CaLaSi4Sn2 [P-6m2]
functional: ML-r2SCAN
transverse wave speed c<sub>T</sub>: 2.44 km/s

CaNTe [P21/c]
functional: ML-r²SCAN+rVV10
glass limit of κ<sub>lat</sub>: 0.442 W m-1 K-1

LaVCu<sub>5</sub>O<sub>9</sub> [Pca2<sub>1</sub>]
functional: ML-r²SCAN shifted to the HSE06 gap
Δn (long-wavelength limit): 0.133

Zr<sub>2</sub>Zn<sub>6</sub>CuRuAu<sub>3</sub> [I-4m2]
functional: ML-r2SCAN
C13: 120 GPa